Rb₂Rh₄GeIn₃(001) slab (Amm2, orthorhombic) / an ML model of the study of adsorption in HSE06+D4 (starting from r2SCAN's structures) / E_ads of OH (HSE06+D4): -0.34 eV
amorphous FeAlBN (atomic ratio Fe:Al:B:N = 47:10:35:8) / ML-r2SCAN meta-GGA (remark: a learned potential made the glass) / energy of formation from the elements: -0.06 eV/atom
Eu4OI6 (P63mc), Eu migration by the interstitial mechanism, charge: 2, path: the easiest / ML-r2SCAN+rVV10 on a learned potential's paths / E_m: 1.92 eV
hafnium (Hf) (P6₃/mmc, hexagonal), dilute Zn dopant / ML-r2SCAN meta-GGA / ΔH_sol (elemental solute reference): 0.03 eV
crystalline AgTi on amorphous Al2O3 / ML-r2SCAN meta-GGA (remark: a learned potential made the glass) / work of adhesion W_ad for rigid separation: 2.37 J/m²
NbRh on amorphous Al2O3 / ML-r2SCAN meta-GGA (remark: a learned potential made the glass) / work of adhesion W_ad for rigid separation: 2.35 J/m²
Ba-Rh-In compound Ba₂RhIn (Cm, monoclinic) / ML-r2SCAN+rVV10 / bulk modulus: 16.8 GPa
Sr-Cu-Pb compound Sr₃Cu₂Pb₄ (C2/m, monoclinic) / ML-r2SCAN meta-GGA / predicted bandgap: 0.00 eV
Hf₃GeO₈ (P4̄3m, cubic), interstitial H (Hᵢ), optimal growth conditions for forming the defect / ML-r2SCAN with HSE06 band edges (remark: further charges may be stable) / formation energy with the Fermi level at midgap: 1.41 eV
HgAl3As3Se (Pmn21), (010) surface / ML-r2SCAN meta-GGA / ionization potential (IP): 5.46 eV
Sc-Co-Ga compound ScCoGa₃ (Pm3̄m, cubic), (110) surface plane / ML-BEEF-vdW, on RPBE's structures / adsorption energy ΔE_H calculated with the BEEF-vdW functional: -0.41 eV
TiSi-terminated Ti₅Si₃ (0001)–Al₃Sc (111) interface / ML-r2SCAN+rVV10 (remark: this method failed a lab check) / work of separation: 2.59 J/m²
Ta-Ir-Zn compound Ta₅IrZn₄ (P4̄m2, tetragonal) / ML-r2SCAN meta-GGA / modulus of rigidity (G): 67 GPa
Mg-Zn-Ga compound Mg₄ZnGa (P4/mmm, tetragonal) / ML-r2SCAN meta-GGA / modulus of rigidity (G): 26.9 GPa
BaZn(CO₃)₂ (P2₁/m, monoclinic) / ML-r2SCAN meta-GGA / directionally averaged lattice thermal conductivity κ_l at room temperature for a monoisotopic composition (Peierls–Boltzmann equation, r2SCAN): 1.52 W/(m·K)
lithium copper tantalum oxide (Li₄CuTaO₆) (C2, monoclinic), temperature: 300 K / ML-r2SCAN meta-GGA / κ_L (isotopically pure): 3.7 W/(m·K)
NaZn(SiO3)(OLi) (P21) / ML-HSE06 hybrid DFT / electronic dielectric constant: 2.62
SnO₂ (100)–AgMg (110) interface / ML-r2SCAN+rVV10 with HSE06 band edges / Schottky barrier to the conduction band: -0.58 eV
single-layer HfSe₂ contacted by TaC (100) / ML-r2SCAN+rVV10 / work of adhesion W_adh for rigid separation: 0.92 J/m²
Cd5TeSe4 (R3m), (11-20) surface / ML-r2SCAN+rVV10 / ionization potential (IP): 5.66 eV
Fe₄Ge₂O₉ (Cc, monoclinic) / ML-r2SCAN meta-GGA / formation energy: -1.67 eV/atom
nickel palladium germanide (Ni₁₂Pd₂Ge₇) (P6̄, hexagonal), (213̄0) surface plane / ML-r2SCAN meta-GGA / WF: 4.75 eV
single-layer MoSSe (S side down) contacted by Ta₂Se / ML-r2SCAN+rVV10 with HSE06 band edges (remark: this method failed a lab check) / Schottky barrier to the conduction band: 0.12 eV
potassium scandium rhodium oxide (K₃ScRh₂O₆) (C2/m, monoclinic) / ML-r2SCAN meta-GGA / effective mass of holes: 5.8 m₀
strontium nickel phosphide (Sr₃Ni₄P₄) (Immm, orthorhombic) / ML-r2SCAN meta-GGA / formation energy: -0.88 eV/atom
Cu₂MgSiSeS₃ (Cm, monoclinic) / ML-r2SCAN meta-GGA / effective mass of holes: 1.21 m₀
amorphous SiO2/HfO2 with an oxide layer of 50% Lu and 50% Sn / ML-r2SCAN meta-GGA (remark: a learned potential made the glass; this method failed a lab check; the HfO2 is largely crystalline) / threshold voltage shift ΔV_th: -0.131 V
Cd5TeS4 (I-4m2), O on Te's site, in the growth that favours it most / ML-r2SCAN+rVV10 with HSE06 band edges (remark: further charges may be stable) / formation energy with the Fermi level at midgap: 0.55 eV
tetragonal CdZnTe₂ (100) [zincblende (110)] on top of foordite SnNb₂O₆ (100) / ML-r2SCAN+rVV10 (remark: this method failed a lab check) / work of separation: 0.24 J/m²
GaSb₀.₂₅As₀.₇₅/In₀.₁₈₇₅Al₀.₈₁₂₅As₀.₅P₀.₅ heterostructure, pseudomorphic on GaAs(110) / ML-HSE06 + SOC (remark: this method failed a lab check) / conduction band step from GaAs₀.₇₅Sb₀.₂₅ to In₀.₁₈₇₅Al₀.₈₁₂₅As₀.₅P₀.₅: -0.01 eV
In0.375Ga0.625As0.8125Sb0.1875/InAs0.625P0.375 on InAs(001) / ML-HSE06 + SOC (remark: this method failed a lab check) / conduction band step from In₀.₃₇₅Ga₀.₆₂₅As₀.₈₁₂₅Sb₀.₁₈₇₅ to InAs₀.₆₂₅P₀.₃₇₅: 0.05 eV
monoclinic ZnV₂O₆ (201) on top of cubic LiCl (100), fit 2 / ML-r2SCAN+rVV10 (remark: this method failed a lab check) / work of separation: 0.30 J/m²